Surrogate-model predictions

Calculations on the nearest-neighbour configuration of Li at an interstitial site and one As atom in place of a host Si atom in sinoite (Si2N2O) with surrogate HSE06 (remark: shallow levels aren't counted) yield a transition level above valence band (+2/0) of 2.66 eV.
With surrogate HSE06, we obtain for B on C's site next to Sb on C's site in zinc-blende SiC (remark: shallow levels aren't counted) a E(+1/0) − E_VBM of 0.65 eV.
Calculations on Mg on the Zr sublattice with one In atom in place of a host Zr atom as its nearest neighbour in m-ZrO2 with surrogate HSE06 yield a complex binding energy, In_Zr(-1) + Mg_Zr(+1) → In_Zr–Mg_Zr(0) of 0.82 eV.
Calculations on Cl on O's site next to Te on O's site in cubic Y2O3 (space group Ia-3) with ML-HSE06 yield a binding energy (positive if they attract) (between neutral defects) of 0.58 eV.
Calculations on the Zn_Hf-V_Hf pair in hafnon (HfSiO4) with estimated HSE06 yield an equilibrium binding energy at the conduction band's bottom of -1.92 eV.
With ML-HSE06, we obtain for the S interstitial carrying total charge -2 in BeO (space group P63mc) (wurtzite) a rate-limiting migration barrier of 2.17 eV.
With ML-estimated HSE06, we obtain for the Cl_O-Te_O pair in rock-salt MgO (remark: shallow levels aren't counted) a ε(+3/+2) − E_V of 1.03 eV.
With ML-estimated hybrid DFT (HSE06), we obtain for migration of the vanadium interstitial in ZnTe (space group F-43m) (zinc-blende, triply positive) a migration barrier of 1.3 eV.
With ML-estimated HSE06, we obtain for Na at an In site paired with substitutional Zr on the In sublattice in bixbyite In2O3 a binding energy of the pair in charge state 0 of 0.7 eV.
Calculations on the In_Si-Mn_i pair in β-Si3N4 with ML-predicted HSE06 yield a charge-conserving binding energy for In_Si(-1) + Mn_i(-1) → In_Si–Mn_i(-2) of -0.24 eV.
Calculations on Fe interstitial with charge +1 in wurtzite AlN with surrogate r2SCAN yield a migration barrier of 1.3 eV.
With estimated HSE06, we obtain for interstitial Mn beside substitutional As on the Ge sublattice in quartz-type GeO2 (remark: shallow levels aren't counted) a 0/-1 level, VBM-referenced of 5.34 eV.
Calculations on F hopping via vacancies in SiO2 (space group P3221) (α-quartz, on O's site, paired with a vacancy of O, charge +3) with estimated r2SCAN yield a kinetic barrier to long-range diffusion of 2.98 eV.
With estimated HSE06, we obtain for F on O's site next to Y on Ga's site in monoclinic Ga2O3 a binding energy (positive if they attract) (F_O(+1) + Y_Ga(0) → F_O–Y_Ga(+1)) of 0.16 eV.
With ML-estimated r2SCAN, we obtain for F_Co bound to a nearest-neighbour Co vacancy in hcp Co a migration barrier of 0.71 eV.
With ML-predicted HSE06, we obtain for the As_Zn-K_i pair in InGaZnO4 (space group P2/m) (an ordered alloy) a complex binding energy with E_F at mid-gap of -0.83 eV.
With ML-predicted HSE06, we obtain for a vanadium interstitial defect neighboring a Na interstitial defect in zinc-blende gallium arsenide a binding energy of the complex for (Naᵢ–vanadiumᵢ)²⁺ formed from Naᵢ⁺ + vanadiumᵢ⁺ (positive means attraction) of -0.07 eV.
With ML-predicted HSE06, we obtain for O on S's site next to interstitial W in 2H-WS2 (space group P63/mmc) a binding energy (positive if they attract) (O_S(0) + W_i(+2) → O_S–W_i(+2)) of 0.19 eV.
Calculations on substitutional Nb on the Ti site and a single Ge atom replacing Ti side by side in tetragonal SrTiO3 (space group I4/mcm) with surrogate HSE06 yield a binding energy (positive if they attract) (Ge_Ti(0) + Nb_Ti(+1) → Ge_Ti–Nb_Ti(+1)) of -0.11 eV.
With surrogate r2SCAN, we obtain for interstitially diffusing Cd [+2] in C (space group Fd-3m) (diamond-cubic) a migration barrier of 2.3 eV.
With estimated HSE06 hybrid DFT, we obtain for an interstitial vanadium atom paired with a native Si interstitial in silicon (remark: shallow levels aren't counted) a (0/+) defect level below the bottom of the conduction band of 0.36 eV.
With ML-predicted r2SCAN, we obtain for selenium hopping via vacancies in Al2O3 (space group C2/m) (θ-phase, on O's site, paired with a vacancy of O, charge -2) a long-range migration barrier of 4.53 eV.
With ML-estimated HSE06, we obtain for Al on Hf's site next to Fe on Hf's site in monoclinic HfO2 a binding energy when E_F lies at the conduction band's bottom of -0.18 eV.
Calculations on Ca at a site normally held by Ga paired with As at a site normally held by Ga at nearest-neighbour distance in alpha-GaN with ML-estimated HSE06 yield a binding energy (attraction positive) for As_Ga(+2) + Ca_Ga(-1) → As_Ga–Ca_Ga(+1) of 1.21 eV.
With surrogate HSE06, we obtain for the Y_Ce-V_O complex in ceria (CeO2) (space group Fm-3m) a neutral-state association energy of 2.74 eV.
Calculations on the interstitial C atom in charge state +2 in Ge (space group Fd-3m) (diamond-cubic) with ML-predicted r2SCAN yield a migration barrier of 0.65 eV.
With surrogate HSE06, we obtain for Be on In's site next to Te on As's site in In0.5Ga0.5As, with In and Ga in alternate (001) planes (the real alloy is mostly random) an energy released by the reaction Be_In(-1) + Te_As(+1) → Be_In–Te_As(0) of 0.45 eV.
Calculations on a complex of a single As atom replacing N and interstitial Na at nearest-neighbour separation in cubic BN with ML-HSE06 yield a binding energy (positive if they attract) (As_N(+1) + Na_i(+1) → As_N–Na_i(+2)) of -0.44 eV.
Calculations on interstitial N atoms in charge state -1 in bixbyite Sc2O3 with ML-estimated r2SCAN yield a migration barrier of 1.55 eV.
Calculations on vacancy-mediated Ge_N (V_N partner) in WC-type TaN with surrogate r2SCAN yield a migration barrier of 5.07 eV.
Calculations on vacancy-assisted Hf on Ga sites (with V_Ga) in charge state -2 in GaSb (zinc-blende) with ML-HSE06 yield a long-range migration barrier of 1.99 eV.
With ML-HSE06, we obtain for the O monovacancy next to an interstitial C atom in hexagonal La2O3 a binding energy (positive if they attract) (v_O(+2) + C_i(+2) → v_O–C_i(+4)) of 0.31 eV.